However they are worded, all statements below give machine-learned estimates of the named method's results, not calculations or measurements. Some random noise has been added.

System: an interface between Be5Au and Si(001) containing Sb on the Si sublattice (remark: an idealized interface); functional: ML-estimated r2SCAN; solute segregation energy (energy with the dopant at its preferred interface site less that with it in the semiconductor): -0.9 eV.
The interfacial segregation energy (energy at the preferred interface site, taking the semiconductor interior as zero) obtained with ML-estimated r2SCAN for a single C atom replacing Si at an interface site in the ZrMo2/Si(111) stack (remark: an idealized interface) is about -0.5 eV.
The table lists the ML-estimated r2SCAN segregation energy (dopant energy at the best interface site minus that inside the semiconductor) for the Ga-on-Si substitution at the boundary between Si(110) and a film of CaGe (CrB type) (remark: an idealized interface) as -0.76 eV.
For an interstitial Cl atom located at the Si(001)/amorphous Al0.6Nd0.4O1.5 boundary (remark: an idealized interface; a learned potential made the glass), the segregation energy (dopant energy at the best interface site minus that inside the semiconductor) expected from ML-estimated r2SCAN is -2.9 eV.
For reference, the ML-estimated r2SCAN interface segregation energy (referenced to the dopant inside the semiconductor, negative if the best interface site attracts it) for the F_i defect located at the SiGe(001)/Mo2C boundary (remark: an idealized interface) is -1.3 eV.
In the case of Al on the Ge sublattice at an interface site in the amorphous TiZrO4/Ge(001) stack (remark: an idealized interface; a learned potential made the glass), the segregation energy per atom (most stable interface position minus a position inside the semiconductor) from ML-estimated r2SCAN is -1.56 eV.
